Estimates from a network trained on simulations for possibly hypothetical materials (not simulated directly):

[ML-r2SCAN+rVV10] amorphous Zn44Au37La19 oxynitride with 49% N (remark: a learned potential made the glass): ρ = 7.57 g/cm³
[ML-r2SCAN+rVV10] a-Zr0.68Hf0.23B0.09O1.04N0.61 (remark: a learned potential made the glass): ρ = 6.43 g/cm³
[ML-r2SCAN] amorphous Fe35B34Co25Te6 (remark: a learned potential made the glass): ρ = 7.33 g/cm³
[ML-r2SCAN] a-Al52Mo30N12W6 (remark: a learned potential made the glass): ρ = 6.34 g/cm³
[ML-r2SCAN] a-Co84B12Te4 (remark: a learned potential made the glass): ρ = 8.58 g/cm³
[ML-r2SCAN+rVV10] a-Nb2O5-La2O3 (48 mol% La2O3, balance Nb2O5) (remark: a learned potential made the glass): ρ = 5.48 g/cm³
[ML-r2SCAN+rVV10] amorphous Cu63Ge26Al11 oxide (remark: a learned potential made the glass): ρ = 4.87 g/cm³
[ML-r2SCAN+rVV10] amorphous SrO-doped Ta2O5 (23 mol% SrO) (remark: a learned potential made the glass): ρ = 7.28 g/cm³
[ML-r2SCAN+rVV10] a-MgO-Al2O3-HfO2-TiO2 (28.1 mol% HfO2, 17 mol% Al2O3 and 8.2 mol% TiO2, balance MgO) (remark: a learned potential made the glass): ρ = 5.13 g/cm³
[ML-r2SCAN+rVV10] a-Te48Se48Sb4 (remark: a learned potential made the glass): ρ = 5.20 g/cm³
[ML-r2SCAN+rVV10] amorphous Si73Y17Ta10 oxide (remark: a learned potential made the glass): ρ = 3.32 g/cm³
[ML-r2SCAN+rVV10] amorphous Hf69Ti17Si14 oxynitride with 8% N (remark: a learned potential made the glass): ρ = 7.71 g/cm³